Surrogate-model predictions

- monoclinic HfO₂ (space group P2₁/c, #14), defect pair of a Te-for-O substitution and an O vacancy defect: surrogate HSE binding energy of the complex (isolated defects minus complex) for neutral pair from neutral constituents 1.02 eV
- wurtzite GaN, defect pair of an In-for-Ga substitution and a Si-for-N substitution: ML-estimated HSE binding energy of the complex (isolated defects minus complex) for E_F at midgap -0.04 eV
- alpha-Al₂O₃ (space group R3̄c, #167), defect pair of a S-for-O substitution and an O self-interstitial: ML-estimated HSE binding energy of the complex (isolated defects minus complex) for neutral pair from neutral constituents 0.92 eV